Surrogate-model predictions for possibly hypothetical materials

Calculations on a Fe(100) (Im-3m) contact to AlAs(110) (F-43m) with ML-r²SCAN+rVV10 with HSE06 band edges (remark: this method failed a lab check) yield a barrier height Φ<sub>Bn</sub> of 0.85 eV.

Calculations on a MoC(10-10) (P-6m2) contact to BaO(100) (Fm-3m) with ML-r²SCAN+rVV10 with HSE06 band edges (remark: this method failed a lab check) yield a barrier height Φ<sub>Bn</sub> of 2.42 eV.

With ML-r²SCAN+rVV10 with HSE06 band edges, we obtain for a Pd<sub>4</sub>Se(001) (P-42<sub>1</sub>c) contact to GdNbO<sub>4</sub>(010) (C2/c) (remark: this method failed a lab check; 4f levels left out) a barrier height Φ<sub>Bn</sub> of 1.28 eV.

Calculations on a ZrN(100) (Fm-3m) contact to La<sub>2</sub>Si<sub>2</sub>O<sub>7</sub>(011) (P2<sub>1</sub>/c) with ML-r²SCAN+rVV10 with HSE06 band edges (remark: this method failed a lab check) yield a barrier height Φ<sub>Bn</sub> of 2.02 eV.